Estimates for ideal, clean interfaces

| crystal | method | remark | result |
|---|---|---|---|
| film of tetragonal Ta₂Si(101) on monoclinic ScTaO₄(010) | ML-predicted r²SCAN+rVV10 | this method failed a lab check: work of separation | work of interfacial separation 1.4 J/m² |
| Re(0001) on WSi2(101) (molybdenum disilicide structure) | ML-predicted r²SCAN+rVV10 | this method has passed no lab check, and failed one on pairs that react | work of separation (WoS) 4.52 J/m² |
| film of tetragonal TiH₂(101) on orthorhombic AlInN₂(010) [wurtzite (10-10)] | ML-predicted r²SCAN+rVV10 | this method failed a lab check: work of separation | work of interfacial separation 2.69 J/m² |
| film of orthorhombic CaTi₂O₄(001) on orthorhombic Pd₇Se₄(010) | ML-predicted r²SCAN+rVV10 | - | work of interfacial separation 2.31 J/m² |
| film of CsCl-type VTc(111) on rhombohedral Bi₂Te₃(0001) | ML-predicted r²SCAN+rVV10 | this method failed a lab check: work of separation | work of interfacial separation 2.4 J/m² |
| film of rhombohedral Ni₃C(101̄4) on CsCl-type TiTc(100) | ML-predicted r²SCAN+rVV10 | - | work of interfacial separation 4.57 J/m² |
| film of B1 KI(100) on rhombohedral RbLuO₂(101̄4) | ML-predicted r²SCAN+rVV10 | - | work of interfacial separation 0.3 J/m² |
| film of monoclinic Cu₂SiSe₃(010) on cubic CdTe(110) | ML-predicted r²SCAN+rVV10 | - | work of interfacial separation 0.32 J/m² |
| film of monoclinic MgV₂O₆(001) on orthorhombic PdF₄(100) | ML-predicted r²SCAN+rVV10 | - | work of interfacial separation 0.74 J/m² |
| film of cubic ZrRh₃(110) on orthorhombic WTe₂(001) | ML-predicted r²SCAN+rVV10 | - | work of interfacial separation 1.77 J/m² |
| film of cubic LaTe(100) on cubic Sc₄C₃(100) | ML-predicted r²SCAN+rVV10 | this method failed a lab check: work of separation | work of interfacial separation 1.24 J/m² |
| film of monoclinic Pt₃Si(110) on orthorhombic Al₄CO₄(010) | ML-predicted r²SCAN+rVV10 | this method failed a lab check: work of separation | work of interfacial separation 1.57 J/m² |
| film of cubic Ge(100) on trirutile MgSb₂O₆(100) | ML-predicted r²SCAN+rVV10 | - | work of interfacial separation 1.64 J/m² |
| film of orthorhombic Ti₆Ge₅(010) on cubic Cu₃VS₄(110) | ML-predicted r²SCAN+rVV10 | this method failed a lab check: work of separation | work of interfacial separation 2.49 J/m² |
| film of B2 TmTl(110) on rhombohedral Ag₃AsSe₃(112̄0) | ML-predicted r²SCAN+rVV10 | this method failed a lab check: work of separation | work of interfacial separation 1.75 J/m² |
| film of trigonal GeO₂(101̄0) on monoclinic ZrS₃(001) | ML-predicted r²SCAN+rVV10 | - | work of interfacial separation 0.24 J/m² |
| film of tetragonal PdHg(101) on cubic InSb(110) | ML-predicted r²SCAN+rVV10 | this method failed a lab check: work of separation | work of interfacial separation 1.15 J/m² |
| film of cubic YZn(110) on antiperovskite Ti₃AlC(100) | ML-predicted r²SCAN+rVV10 | - | work of interfacial separation 2.66 J/m² |
| film of cubic LuRh₂(111) on hexagonal NiSb(0001) | ML-predicted r²SCAN+rVV10 | - | work of interfacial separation 3.46 J/m² |
| P42/ncm AuI(001) on Fm-3m ZrO2(111) | ML-predicted r²SCAN+rVV10 | - | work of interfacial separation 0.29 J/m² |
| film of hexagonal close-packed Os(101̄0) on hexagonal Hf₅Al₃N(101̄0) | ML-predicted r²SCAN+rVV10 | - | work of interfacial separation 5.13 J/m² |
| film of half-Heusler YNiSb(100) on hexagonal BaAgP(101̄0) | ML-predicted r²SCAN+rVV10 | - | work of interfacial separation 1.44 J/m² |
| film of cubic CoSi(110) on orthorhombic PtO₂(100) | ML-predicted r²SCAN+rVV10 | this method failed a lab check: work of separation | work of interfacial separation 3.9 J/m² |
| film of orthorhombic NiSi(001) on tetragonal Sn(100) | ML-predicted r²SCAN+rVV10 | - | work of interfacial separation 1.84 J/m² |